Estimates for ideal, clean interfaces

ML-r²SCAN+rVV10 gives B20 PdGa (111) on top of orthorhombic SrGa<sub>2</sub>Te<sub>4</sub> (010) (remark: this method failed a lab check: work of separation) a work of separation of 1.1 J/m².

ML-r²SCAN+rVV10 gives a Zr (0001)/CuAl2-type Ni<sub>2</sub>B (112) stack (remark: this method has passed no lab check, and failed one on pairs that react) a work of separation of 4.8 J/m².

ML-r²SCAN+rVV10 gives monoclinic Ni<sub>3</sub>Sn<sub>4</sub> (001) on top of SnSe (111) (Cmcm) (remark: this method failed a lab check: work of separation) a work of separation of 1 J/m².

ML-r²SCAN+rVV10 gives cubic ThN (111) on top of tetragonal Cu<sub>2</sub>HgGeS<sub>4</sub> (110) (remark: this method failed a lab check: work of separation) a work of separation of 3.1 J/m².

ML-r²SCAN+rVV10 gives cubic VH<sub>2</sub> (111) on top of hcp Os (0001) a work of separation of 4.2 J/m².

ML-r²SCAN+rVV10 gives Fd-3m MgIn2S4(100) on I41/a HfGeO4(001) a work of separation of 0.4 J/m².

ML-r²SCAN+rVV10 gives hexagonal Ti<sub>3</sub>Se<sub>4</sub> (10-10) on top of trigonal HfS<sub>2</sub> (0001) (remark: this method failed a lab check: work of separation) a work of separation of 1 J/m².

ML-r²SCAN+rVV10 predicts that fcc Au (111) on top of antifluorite Na<sub>2</sub>Te (110) (remark: this method failed a lab check: work of separation) has a work of separation of 0.9 J/m².

ML-r²SCAN+rVV10 gives cubic Co<sub>2</sub>MnGa (110) on top of bcc Nb (111) a work of separation of 4.1 J/m².

ML-r²SCAN+rVV10 gives a Ru (0001)/ZrO<sub>2</sub> (001) (baddeleyite type) stack (remark: this method failed a lab check: a work of adhesion's change between two substrates) a work of separation of 1.7 J/m².

ML-r²SCAN+rVV10 predicts that fcc Ni (100) on top of trigonal AgScSe<sub>2</sub> (10-12) (remark: this method failed a lab check: work of separation) has a work of separation of 2.1 J/m².

ML-r²SCAN+rVV10 gives tetragonal CoSn<sub>2</sub> (100) on top of hexagonal CrSb (10-10) a work of separation of 1.2 J/m².

ML-r²SCAN+rVV10 gives cubic MgAl<sub>2</sub>O<sub>4</sub> (100) on top of orthorhombic Sc<sub>2</sub>Se<sub>3</sub> (001) a work of separation of 1.5 J/m².

ML-r²SCAN+rVV10 gives cubic YPt<sub>3</sub> (100) on top of D03 Fe<sub>3</sub>Al (100) a work of separation of 5.4 J/m².

ML-r²SCAN+rVV10 predicts that bcc Nb (110) on top of α-Mg<sub>3</sub>Sb<sub>2</sub> (10-11) (remark: this method failed a lab check: work of separation) has a work of separation of 2.1 J/m².

ML-r²SCAN+rVV10 gives orthorhombic CsCuO (110) on top of hexagonal AlN (10-10) a work of separation of 0.7 J/m².

ML-r²SCAN+rVV10 predicts that orthorhombic TlF (100) on top of c-BN (110) has a work of separation of 0.4 J/m².

ML-r²SCAN+rVV10 gives cubic NiMnSb (110) on top of tetragonal CuInSe<sub>2</sub> (101) (remark: this method failed a lab check: work of separation) a work of separation of 1.3 J/m².

ML-r²SCAN+rVV10 predicts that tetragonal Co<sub>2</sub>B (101) on top of hexagonal Hf<sub>5</sub>Al<sub>3</sub>N (10-11) has a work of separation of 4.1 J/m².

ML-r²SCAN+rVV10 predicts that cubic GeTe (100) on top of trigonal TiS<sub>2</sub> (0001) has a work of separation of 0.5 J/m².

ML-r²SCAN+rVV10 gives tetragonal Pt<sub>3</sub>Ge (211) on top of fcc Pd (111) a work of separation of 3.5 J/m².

ML-r²SCAN+rVV10 gives α-Pa (110) on top of cubic Cs<sub>2</sub>GeF<sub>6</sub> (111) (remark: this method failed a lab check: work of separation) a work of separation of 1.2 J/m².

ML-r²SCAN+rVV10 gives Fd-3m LiGa(110) on Pm-3m CoGa(110) a work of separation of 2.1 J/m².

ML-r²SCAN+rVV10 gives C15 YRh<sub>2</sub> (110) on top of cubic BaZrO<sub>3</sub> (110) (remark: this method failed a lab check: work of separation) a work of separation of 1.9 J/m².